Calculated results with some random noise added

Compound  Space group  System  Method  Remark  Transition level below conduction band (+7/+5) [eV]
monoclinic HfO2  P21/c  C on O's site next to F on O's site  approximate HSE06  C_O–F_O(+7) has rearranged away from the named sites; C_O–F_O(+7) may not be converged; C_O–F_O(+5) may not be converged  3.66